Surrogate-model predictions

Calculations on vacancy-mediated arsenic diffusion in In2O3 (Ia-3) (bixbyite, on O's site, paired with a vacancy of O, charge -1) with estimated r2SCAN yield a migration barrier of 2.85 eV.

Calculations on Ag on Hf's site next to C on Hf's site in monoclinic HfO2 (P21/c) with ML-HSE06 yield a binding energy of the +2 complex of 1.16 eV.

With ML-HSE06, we obtain for a single Na atom replacing Zr next to an interstitial Co atom in HfZrO4 (Pc) (an ordered alloy) a complex binding energy, Na_Zr(-3) + Co_i(+1) → Na_Zr–Co_i(-2) of 1.06 eV.

With estimated HSE06, we obtain for N_O + V_O complex with charge -1 in wurtzite ZnO a migration barrier of 2.87 eV.

With surrogate HSE06, we obtain for Be on the Sn sublattice immediately neighbouring Nb occupying one Sn site in rutile SnO2 a binding energy for Be_Sn(-2) + Nb_Sn(+1) → Be_Sn–Nb_Sn(-1) of 1.37 eV.

Calculations on a single Ga atom replacing Mg adjacent to one C atom in place of a host O atom in rock-salt MgO with ML-HSE06 yield a binding energy (positive if they attract) (C_O(+2) + Ga_Mg(+1) → C_O–Ga_Mg(+3)) of -0.08 eV.

Calculations on a complex of In at a B site and a Cr_i interstitial in zinc-blende BAs with ML-predicted HSE06 yield a binding energy for In_B(0) + Cr_i(+1) → In_B–Cr_i(+1) of 0.16 eV.

With estimated HSE06, we obtain for Hf on Ga's site next to interstitial H in wurtzite GaN a binding energy, neutral complex from neutral partners of 1.92 eV.

With surrogate HSE06, we obtain for interstitial Li in the first coordination shell of substitutional Hf on the Al site in wurtzite AlN (remark: shallow levels aren't counted) a 0/-1 level, VBM-referenced of 5.23 eV.

Calculations on a C_i interstitial paired with a Ni_i interstitial in 4H-SiC (P63mc) with estimated HSE06 yield a binding energy (positive if they attract) (C_i(-2) + Ni_i(0) → C_i–Ni_i(-2)) of 1.64 eV.

With estimated HSE06, we obtain for Si replacing a Ga atom beside a B_Ga substitution in β-Ga2O3 a complex binding energy with E_F at the host's own trapped hole's level of -0.13 eV.

Calculations on H at an interstitial site next to vanadium at an interstitial site in cuprite dicopper oxide with estimated HSE06 yield a binding energy E_b for neutral defects (isolated defects minus complex) of 1.44 eV.

With ML-predicted HSE06, we obtain for the Re_Zn–V_Zn complex, q = -1 in ZnS (zinc-blende) a hopping barrier for long-range diffusion of 1.83 eV.

With ML-HSE06, we obtain for a nearest-neighbor pair of Re on the Al site and La substituting for Al in corundum (Al2O3) (remark: shallow levels aren't counted) a 0/-1 level, VBM-referenced of 6.42 eV.

Calculations on Ca on Si's site next to Zr on Si's site in β-Si3N4 with estimated HSE06 yield a Fermi-level-dependent binding energy at mid-gap of 0.15 eV.

Calculations on the O_N-Se_N complex in h-BN with estimated HSE06 (remark: shallow levels aren't counted) yield a (+2/+1) level measured from the valence band maximum of 3.44 eV.

With surrogate HSE06, we obtain for Pd on Si's site next to interstitial Na in silicon a defect-pair binding energy for Pd_Si(-1) + Na_i(+1) → Pd_Si–Na_i(0) of 0.57 eV.

Calculations on a complex of a gallium atom occupying a cadmium site and iodine in place of one tellurium atom in zinc-blende CdTe (F-43m) with ML-HSE06 yield an equilibrium binding energy at the conduction band's bottom of -0.13 eV.

With ML-predicted HSE06, we obtain for Al on Ti's site next to As on O's site in anatase TiO2 (remark: shallow levels aren't counted) an energy of the +6/+4 transition above the valence band top of 1.63 eV.

Calculations on the I_O substitutional defect and the Li interstitial side by side in low quartz (SiO2) with estimated HSE06 yield an energy released by the reaction I_O(0) + Li_i(-1) → I_O–Li_i(-1) of 1.36 eV.

Calculations on an interstitial Ni atom and Ba at a site normally held by Ce on neighbouring sites in fluorite CeO2 with ML-predicted HSE06 (remark: shallow levels aren't counted) yield a E(-1/-2) − E_VBM of 2.76 eV.

With surrogate r2SCAN, we obtain for interstitial Co, q = +2 in garnet Y3Al5O12 a long-range migration barrier of 0.68 eV.

With ML-estimated HSE06, we obtain for interstitial H in the first coordination shell of substitutional P on the Ca site in fluorite CaF2 a binding energy (positive if they attract) (P_Ca(+1) + H_i(-1) → P_Ca–H_i(0)) of 3.36 eV.

Calculations on N on C's site next to W on C's site in C (Fd-3m) with ML-HSE06 (remark: shallow levels aren't counted) yield a +3/+2 thermodynamic level below the CBM of 5.14 eV.

With ML-predicted HSE06, we obtain for Hf replacing a Zr atom beside substitutional As on the Zr sublattice in monoclinic ZrO2 (remark: shallow levels aren't counted) a ε(-1/-3) − E_V of 4.6 eV.

With ML-estimated HSE06, we obtain for the Na_Ge-V_O complex in α-quartz GeO2 (P3121) a binding energy for Na_Ge(-3) + v_O(0) → Na_Ge–v_O(-3) of 1.02 eV.

With surrogate r2SCAN, we obtain for the +1 state of Fe interstitial in Sc2O3 (bixbyite) a diffusion barrier of 1.08 eV.

With surrogate HSE06, we obtain for the Ta_Al substitutional defect and the Lu_Al substitutional defect side by side in rhombohedral LaAlO3 a binding energy for all-neutral constituents of 0.22 eV.

Calculations on diffusing Ta interstitials, q = +2 in ZnTe (F-43m) (zinc-blende) with ML-r2SCAN yield a migration barrier of 1.17 eV.

With estimated HSE06, we obtain for an oxygen atom at an interstitial site beside silicon on the arsenic site in zinc-blende GaAs a binding energy when E_F lies at the conduction band's bottom of 0.37 eV.

Calculations on migration of interstitial hydrogen in SnO (P4/nmm) (tetragonal, charge -1) with estimated r2SCAN yield a migration barrier of 0.59 eV.

With ML-HSE06, we obtain for a C atom at an interstitial site beside substitutional W on the Si sublattice in zircon-type ZrSiO4 a binding energy of the pair in charge state +6 of -2.46 eV.